# Learned estimates of DFT results

| formula | symmetry | functional | remark | highest optical phonon frequency at Γ [cm^-1] |
|---|---|---|---|---|
| Ni₃Ga₂Ge | Cmmm | ML-r2SCAN | without LO-TO splitting | 266 |
| Zr₆TiAs₂ | P6̄2m | ML-r2SCAN | without LO-TO splitting | 263 |
| Li₃AuS₂ | Ibam | ML-r2SCAN | without LO-TO splitting | 415 |
| InPtSb | Pnma | ML-r2SCAN | without LO-TO splitting | 170 |